This document contains no calculations or measurements, only machine-learned estimates of what each named method would give. Some random noise has been added.

Note on the hydrogen interstitial at the Ge (111) face beneath a layer of La$_5$Si$_3$ (relaxed from COD 1531377) (remark: an idealized interface): interface segregation energy with ML-DFT-r2SCAN is about -1.2 eV.
Result for one zinc atom in place of a host Ge atom at the TiSi$_2$/Ge (001) interface (remark: an idealized interface), ML-DFT-r2SCAN level, segregation energy per atom (most stable interface position minus a position inside the semiconductor): -1.0 eV.
For reference, the ML-DFT-r2SCAN segregation energy per dopant atom for an interstitial gold atom at the Si (001) face beneath a layer of a-Al$_{0.6}$Ti$_{0.4}$O$_{1.7}$ (remark: an idealized interface; a learned potential made the glass) is about -2.11 eV.
For an extra gold atom between lattice sites at the PdSn$_4$ (relaxed from COD 1536196)/Si (110) interface (remark: an idealized interface), ML-DFT-r2SCAN gives the dopant segregation energy (best interface site relative to the semiconductor interior, negative if the interface is preferred) as -2.71 eV.
The ML-DFT-r2SCAN value of the interfacial segregation energy (energy at the preferred interface site, taking the semiconductor interior as zero) for the CaSi/Si (110) heterointerface hosting tellurium at a site normally held by Si (remark: an idealized interface) is -1.8 eV.
The ML-DFT-r2SCAN prediction for the segregation energy (negative when the best interface site is more stable than a site inside the semiconductor) of interstitial fluorine at the interface of ZrCr$_2$ on Si (001) (remark: an idealized interface) is -1.68 eV.
The dopant segregation energy that ML-DFT-r2SCAN assigns to substitutional antimony on the Si site at the plane of contact between Ta$_2$C and Si (001) (remark: an idealized interface) is -0.9 eV.
Next is an extra titanium atom between lattice sites placed at the MoSi$_2$-on-Ge (111) interface (remark: an idealized interface), where ML-DFT-r2SCAN puts the interface segregation energy (referenced to the dopant inside the semiconductor, negative if the best interface site attracts it) at -2.6 eV.
At the ML-DFT-r2SCAN level, the dopant segregation energy (positive if the dopant prefers the semiconductor interior to every interface site) for an extra palladium atom between lattice sites at the buried interface of Rh-covered Si (111) (remark: an idealized interface) is about -1.3 eV.
ML-DFT-r2SCAN puts the segregation energy per dopant atom for the selenium-on-Si substitution in the interfacial region of Ta/SiGe (001) (remark: an idealized interface) at -2.28 eV.
Next is an interface between Ru (hcp) and Si (110) containing magnesium occupying one Si site (remark: an idealized interface), where ML-DFT-r2SCAN puts the best-site segregation energy (interface minus semiconductor interior) at -3.4 eV.
